an ML model of a dielectric-dependent hybrid + SOC gives PbHfO3/KNbO3 on Sr0.5Pb0.5HfO3(001) (remark: this method failed a lab check) a conduction band lineup (KNbO₃ measured from PbHfO₃) of -1.26 eV.
an ML model of a dielectric-dependent hybrid + SOC gives LaGaO3/Na0.5Ag0.5TaO3 on PbZr0.5Ge0.5O3(001) (remark: this method failed a lab check) a conduction band lineup (Na₀.₅Ag₀.₅TaO₃ measured from LaGaO₃) of -1.55 eV.
an ML model of a dielectric-dependent hybrid + SOC gives Ba₀.₅Pb₀.₅HfO₃/CaZrO₃, pseudomorphic on CaSnO₃(001) (remark: this method failed a lab check) a conduction band lineup (CaZrO₃ measured from Ba₀.₅Pb₀.₅HfO₃) of 1.44 eV.
an ML model of a dielectric-dependent hybrid + SOC gives β-Ga2O3/β-Al1.5Ga0.5O3 on β-Ga2O3(001) (remark: this method failed a lab check) a conduction band lineup (β-Al₁.₅Ga₀.₅O₃ measured from β-Ga₂O₃) of 1.26 eV.
an ML model of a dielectric-dependent hybrid + SOC gives BiLuO₃/Ba₀.₅Sr₀.₅TiO₃, pseudomorphic on SrHf₀.₂₅Ti₀.₇₅O₃(001) (remark: this method failed a lab check) a conduction band lineup (Ba₀.₅Sr₀.₅TiO₃ measured from BiLuO₃) of -1.12 eV.
an ML model of a dielectric-dependent hybrid + SOC predicts that LaGaO3/La0.5Bi0.5Al0.25Sc0.75O3 on SrHf0.25Ti0.75O3(001) (remark: this method failed a lab check) has a conduction band lineup (La₀.₅Bi₀.₅Al₀.₂₅Sc₀.₇₅O₃ measured from LaGaO₃) of -0.97 eV.
an ML model of a dielectric-dependent hybrid + SOC predicts that La₀.₅Bi₀.₅Al₀.₂₅Sc₀.₇₅O₃/Sr₀.₅Pb₀.₅ZrO₃, pseudomorphic on PrScO₃(001) (remark: this method failed a lab check) has a conduction band lineup (Sr₀.₅Pb₀.₅ZrO₃ measured from La₀.₅Bi₀.₅Al₀.₂₅Sc₀.₇₅O₃) of 0.57 eV.
an ML model of a dielectric-dependent hybrid + SOC gives PbSnO₃/KTaO₃, pseudomorphic on NaTaO₃(001) (remark: this method failed a lab check) a conduction band lineup (KTaO₃ measured from PbSnO₃) of -0.14 eV.
an ML model of a dielectric-dependent hybrid + SOC gives SrHfO₃/YScO₃, pseudomorphic on AgSbO₃(001) (remark: this method failed a lab check) a conduction band lineup (YScO₃ measured from SrHfO₃) of 0.91 eV.
an ML model of a dielectric-dependent hybrid + SOC gives β-Al1.25In0.5Ga0.25O3/β-Al0.25In0.25Ga1.5O3 on β-AlGaO3(001) (remark: this method failed a lab check) a conduction band lineup (β-Al₀.₂₅In₀.₂₅Ga₁.₅O₃ measured from β-Al₁.₂₅In₀.₅Ga₀.₂₅O₃) of -0.39 eV.
an ML model of a dielectric-dependent hybrid + SOC predicts that K0.5Ag0.5NbO3/KTa0.5Nb0.5O3 on SrTiO3(001) (remark: this method failed a lab check) has a conduction band lineup (KTa₀.₅Nb₀.₅O₃ measured from K₀.₅Ag₀.₅NbO₃) of 0.19 eV.
an ML model of a dielectric-dependent hybrid + SOC predicts that β-AlIn0.5Ga0.5O3/β-AlIn0.25Ga0.75O3 on β-Ga2O3(−201) (remark: this method failed a lab check) has a conduction band lineup (β-AlIn₀.₂₅Ga₀.₇₅O₃ measured from β-AlIn₀.₅Ga₀.₅O₃) of 0.33 eV.
an ML model of a dielectric-dependent hybrid + SOC gives β-AlGaO₃/β-AlIn₀.₅Ga₀.₅O₃, pseudomorphic on β-In₀.₂₅Ga₁.₇₅O₃(001) (remark: this method failed a lab check) a conduction band lineup (β-AlIn₀.₅Ga₀.₅O₃ measured from β-AlGaO₃) of -0.61 eV.
an ML model of a dielectric-dependent hybrid + SOC predicts that β-(Al₀.₂₅Ga₀.₇₅)₂O₃/β-Al₁.₂₅In₀.₅Ga₀.₂₅O₃, pseudomorphic on β-Ga₂O₃(−201) (remark: this method failed a lab check) has a conduction band lineup (β-Al₁.₂₅In₀.₅Ga₀.₂₅O₃ measured from β-Al₀.₅Ga₁.₅O₃) of 0.29 eV.
an ML model of a dielectric-dependent hybrid + SOC gives PbZr₀.₇₅Ti₀.₂₅O₃/Ca₀.₅Pb₀.₅SnO₃, pseudomorphic on Ba₀.₅Pb₀.₅TiO₃(001) (remark: this method failed a lab check) a conduction band lineup (Ca₀.₅Pb₀.₅SnO₃ measured from PbZr₀.₇₅Ti₀.₂₅O₃) of 0.16 eV.
an ML model of a dielectric-dependent hybrid + SOC predicts that La₀.₅Bi₀.₅Ga₀.₇₅Sc₀.₂₅O₃/CaSnO₃, pseudomorphic on KTa₀.₂₅Nb₀.₇₅O₃(001) (remark: this method failed a lab check) has a conduction band lineup (CaSnO₃ measured from La₀.₅Bi₀.₅Ga₀.₇₅Sc₀.₂₅O₃) of -0.64 eV.
an ML model of a dielectric-dependent hybrid + SOC gives SrHf₀.₂₅Sn₀.₇₅O₃/PbZr₀.₅Ti₀.₅O₃, pseudomorphic on SrZr₀.₂₅Hf₀.₇₅O₃(001) (remark: this method failed a lab check) a conduction band lineup (PbZr₀.₅Ti₀.₅O₃ measured from SrHf₀.₂₅Sn₀.₇₅O₃) of -0.52 eV.
an ML model of a dielectric-dependent hybrid + SOC predicts that SrSn₀.₇₅Ti₀.₂₅O₃/PbZrO₃, pseudomorphic on SrTiO₃(001) (remark: this method failed a lab check) has a conduction band lineup (PbZrO₃ measured from SrSn₀.₇₅Ti₀.₂₅O₃) of -0.81 eV.
an ML model of a dielectric-dependent hybrid + SOC gives β-Ga₂O₃/β-Al₀.₂₅In₀.₅Ga₁.₂₅O₃, pseudomorphic on β-Al₀.₂₅In₀.₅Ga₁.₂₅O₃(−201) (remark: this method failed a lab check) a conduction band lineup (β-Al₀.₂₅In₀.₅Ga₁.₂₅O₃ measured from β-Ga₂O₃) of 0.16 eV.
an ML model of a dielectric-dependent hybrid + SOC gives PbSnO₃/KNbO₃, pseudomorphic on BaSnO₃(001) (remark: this method failed a lab check) a conduction band lineup (KNbO₃ measured from PbSnO₃) of -0.52 eV.
an ML model of a dielectric-dependent hybrid + SOC gives K0.5Ag0.5NbO3/KNbO3 on K0.5Ag0.5NbO3(001) (remark: this method failed a lab check) a conduction band lineup (KNbO₃ measured from K₀.₅Ag₀.₅NbO₃) of -0.05 eV.
an ML model of a dielectric-dependent hybrid + SOC gives β-AlGaO₃/β-(Al₀.₃₇₅Ga₀.₆₂₅)₂O₃, pseudomorphic on β-Al₀.₂₅Ga₁.₇₅O₃(010) (remark: this method failed a lab check) a conduction band lineup (β-Al₀.₇₅Ga₁.₂₅O₃ measured from β-AlGaO₃) of -0.32 eV.
an ML model of a dielectric-dependent hybrid + SOC gives LaScO₃/PbTiO₃, pseudomorphic on BaSnO₃(001) (remark: this method failed a lab check) a conduction band lineup (PbTiO₃ measured from LaScO₃) of -2.70 eV.
an ML model of a dielectric-dependent hybrid + SOC predicts that PbHf₀.₂₅Ti₀.₇₅O₃/PbZr₀.₂₅Ti₀.₇₅O₃, pseudomorphic on LaScO₃(001) (remark: this method failed a lab check) has a conduction band lineup (PbZr₀.₂₅Ti₀.₇₅O₃ measured from PbHf₀.₂₅Ti₀.₇₅O₃) of 0.00 eV.